Machine-learning estimates, not calculations

Task: estimate the ML-estimated HSE06 result for Be occupying one Hf site adjacent to one Cu atom in an interstitial position in monoclinic HfO2 (P21/c).
Answer: binding energy at E_F = the host's own trapped hole's level 0.4 eV

Task: estimate the ML-predicted HSE06 result for one C atom in an interstitial position immediately neighbouring Mg occupying one Zr site in monoclinic ZrO2 (P21/c).
Answer: binding energy (attraction positive) for Mg_Zr(-2) + C_i(0) → Mg_Zr–C_i(-2) 0.76 eV

Q: What does ML-HSE06 give for substitutional Be on the Si sublattice beside B in place of one Si atom in diamond cubic Si?
A: The binding energy (positive if they attract) (B_Si(-1) + Be_Si(-2) + 2 h⁺ → B_Si–Be_Si(-1)) is -0.11 eV.

Task: estimate the ML-predicted HSE06 result for sulfur substituting for selenium beside beryllium in place of one tungsten atom in bulk 2H-WSe2.
Answer: binding energy (positive if they attract) (between neutral defects) 0.35 eV

Q: What does estimated HSE06 give for a Si_As substitution beside a Fe_Ga substitution in zinc-blende GaAs?
A: The binding energy (positive if they attract) (between neutral defects) is 0.28 eV.

Task: estimate the ML-HSE06 result for a nearest-neighbor pair of interstitial Cl and a Ba atom occupying a Mg site in rock-salt MgO.
Answer: neutral complex dissociation energy 0.4 eV

Task: estimate the ML-predicted HSE06 result for interstitial Ga next to interstitial Ni in wurtzite GaN.
Answer: energy lowering upon pairing, Ga_i(+1) + Ni_i(0) + e⁻ → Ga_i–Ni_i(0) 0.76 eV

Task: estimate the ML-HSE06 result for Li on Al's site next to Li on Al's site in α-Al2O3.
Answer: binding energy for E_F pinned at mid-gap -1.89 eV

Q: What does ML-estimated HSE06 give for the Cu_Zn-Ni_i pair in wurtzite ZnO (P63mc)?
A: The binding energy of the pair in charge state 0 is 0.97 eV.

Q: What does ML-HSE06 give for As on the O site paired with Mg on the Si site in α-quartz SiO2?
A: The binding energy evaluated at the valence band's top is 7.19 eV.

Q: What does ML-predicted HSE06 give for a nearest-neighbor pair of a Fe atom at an interstitial site and interstitial Fe in rutile TiO2?
A: The binding energy (positive if they attract) (Fe_i(+2) + Fe_i(+2) → Fe_i–Fe_i(+4)) is 0.34 eV.

Q: What does ML-estimated HSE06 give for the F_i defect directly beside the Cu_i defect in wurtzite BeO (P63mc)?
A: The binding energy (positive if they attract) (Cu_i(+2) + F_i(0) → Cu_i–F_i(+2)) is 0.77 eV.